These calculated values have been blurred a little, so none is exact

- α-aluminum oxide, Ge–vacancy complex (GeAl–VAl): approximate HSE06 (remark: Ge_Al–v_Al(-4) may not be converged; Ge_Al–v_Al can rearrange into a lower defect) (4−/2−) charge transition level above the VBM 6.94 eV